Estimated by a model fitted to DFT

ML-r2SCAN+rVV10 predicts that orthorhombic TlAgTe (100) covered by cubic Nb3Sn (100) (remark: this method failed a lab check: work of separation) has a work of separation of 1.87 J m-2.
ML-r2SCAN+rVV10 gives Fm-3m HfB12(110) on I-42d ZnSnSb2(110) (remark: this method failed a lab check: work of separation) a work of separation of 1.87 J m-2.
ML-r2SCAN+rVV10 predicts that orthorhombic perovskite-type LaGaO3 (010) covered by TiAl (101) (remark: this method failed a lab check: a work of adhesion's change between two substrates) has a work of separation of 2.86 J m-2.
ML-r2SCAN+rVV10 gives orthorhombic SrSn (010) covered by D03 Fe3Si (111) a work of separation of 1.59 J m-2.
ML-r2SCAN+rVV10 predicts that P4/mmm NbIr(101) on Fm-3m BaSe(100) (remark: this method failed a lab check: work of separation) has a work of separation of 1.56 J m-2.
ML-r2SCAN+rVV10 predicts that fcc Pd (100) covered by cubic YIr2 (100) has a work of separation of 4.21 J m-2.
ML-r2SCAN+rVV10 predicts that P-43m Cu3TaTe4(100) on Pm-3m KTaO3(110) has a work of separation of 0.66 J m-2.
ML-r2SCAN+rVV10 gives RuAl(110) on Si-ended CoSi(111) (FeSi structure) (remark: this method has passed no lab check, and failed one on pairs that react) a work of separation of 3.97 J m-2.
ML-r2SCAN+rVV10 predicts that cubic Cs2GeF6 (111) covered by fluorite-type PtIn2 (110) (remark: this method failed a lab check: work of separation) has a work of separation of 0.21 J m-2.
ML-r2SCAN+rVV10 predicts that AlB2-type ThNi2 (10-10) covered by tetragonal Mo2B (101) has a work of separation of 5.18 J m-2.
ML-r2SCAN+rVV10 gives CsCl-type YbIn (100) covered by tetragonal Hf3Ge (110) a work of separation of 3.23 J m-2.
ML-r2SCAN+rVV10 gives cubic NbO (100) covered by C15 PrMg2 (100) a work of separation of 2.7 J m-2.
ML-r2SCAN+rVV10 predicts that orthorhombic Sr2Ge (100) covered by cubic Ni3Ge (110) (remark: this method failed a lab check: work of separation) has a work of separation of 2.17 J m-2.
ML-r2SCAN+rVV10 predicts that orthorhombic LaCrO3 (100) covered by orthorhombic CaTiO3 (100) has a work of separation of 3.03 J m-2.
ML-r2SCAN+rVV10 gives P21/m TaS3(10-1) on P63mc InN(10-10) (remark: this method failed a lab check: work of separation) a work of separation of 0.56 J m-2.
ML-r2SCAN+rVV10 predicts that hexagonal SrPd5 (0001) covered by bcc Mo (100) has a work of separation of 4.37 J m-2.
ML-r2SCAN+rVV10 gives MAX-phase Ti2AlN (10-10) covered by tetragonal TiSb2 (101) a work of separation of 1.7 J m-2.
ML-r2SCAN+rVV10 gives hexagonal BeO (11-20) covered by rock-salt PaAs (100) (remark: this method failed a lab check: work of separation) a work of separation of 0.58 J m-2.
ML-r2SCAN+rVV10 predicts that cubic PbSe (100) covered by pyrite-type PdAs2 (100) (remark: this method failed a lab check: work of separation) has a work of separation of 0.86 J m-2.
ML-r2SCAN+rVV10 gives SiO2 (100) (I-42d) covered by cubic ZrN (100) (remark: this method failed a lab check: work of separation) a work of separation of 2.15 J m-2.
ML-r2SCAN+rVV10 gives B2 TiTc (110) covered by fluorite-type NiSi2 (110) a work of separation of 4.21 J m-2.
ML-r2SCAN+rVV10 predicts that scheelite-type CaWO4 (001) covered by Os (0001) (remark: this method failed a lab check: a work of adhesion's change between two substrates) has a work of separation of 0.87 J m-2.
ML-r2SCAN+rVV10 predicts that hexagonal ZnO (11-20) covered by orthorhombic TlF (100) has a work of separation of 0.55 J m-2.
ML-r2SCAN+rVV10 predicts that tetragonal ZnF2 (110) covered by tetragonal CuAu (101) (remark: this method failed a lab check: work of separation) has a work of separation of 0.63 J m-2.